{"compound": "Dy3Sc2Ga3O12", "space_group": "No. 1", "method": "ML-r2SCAN meta-GGA", "remark": "without LO-TO splitting", "top zone-centre optical mode [1/cm]": 695}
{"compound": "SrCaMgCdBr4Cl4", "space_group": "No. 2", "method": "ML-r2SCAN meta-GGA", "remark": "without LO-TO splitting", "top zone-centre optical mode [1/cm]": 289}